Estimates, from a fitted model

Columns: ML-estimated band gap E_g [electron volts]; ML-estimated formation enthalpy [eV/atom]; ML-estimated thermal conductivity κ [W/(cm K)]; ML-estimated atomic volume [Å³]
orthorhombic ZnCdGeSe4 (space group Ama2) | 2.09 -0.59 0.0143 25
Fe4P2O11 | 2.16 -2.05 0.074 10.9
Ge4O22Sr4Ti5 | 3.50 -2.91 0.0229 12.6
K4PdCl6 | 2.01 -1.81 0.0097 28
SrY2Te4 | 1.59 -1.73 0.0131 34
ScCuCa0.0475Ba0.0025O2 | 3.95 -2.67 0.052 12.9
K0.5Zn0.6Ge1.4Al0.5N3 | 3.47 -0.60 0.066 12.6
Sb2Tl4O11 | 2.12 -1.14 0.057 12.9
CsS3Ag5 | 1.26 -0.39 0.00228 23
Zn3AgPS6 | 2.86 -0.66 0.0104 20
Mg2VTe3As | 0.72 -0.67 0.0125 27
CrCsTe2 | 0.80 -0.75 0.0124 32
Tl3Se4 | 1.04 -0.26 0.00429 28
CaZnSeO | 3.46 -2.05 0.0304 18.9
Y0.02Tm3.98Si2S3O7 | 3.57 -3.21 0.0252 14.1
Ca2CdNSb | 0.96 -0.88 0.0221 22
Bi10Te14O | 0.21 -0.21 0.0102 33
Li2.3As0.19Se0.81 | 2.90 -1.25 0.0279 16.9
Nd3W(IO2)3 | 2.69 -2.75 0.0126 19.9
CsPbBr2.3Cl0.7 | 2.46 -1.48 0.00295 38
monoclinic Nb0.96Pt0.04O5P (space group C2/c) | 3.20 -2.64 0.0486 13.2
Ba9CeIn6As13 | 0.68 -1.01 0.0087 31
Nb2K3PO11 | 3.49 -2.49 0.0123 15.5
CaTiO0.3S2.7 | 0.93 -1.97 0.0103 19.2